Output of a DFT surrogate for known or invented materials.

| compound | symmetry | method | result |
|---|---|---|---|
| copper zinc nickel oxide CuZn5Ni2O8 | No. 123 | ML-r²SCAN+U | stiffness coefficient c66 93.7 GPa |
| hexagonal RhTe(10-11)/cubic Rb2PbCl6(100) interface | - | ML-r²SCAN+rVV10 | shortest interfacial contact distance 2.37 Å |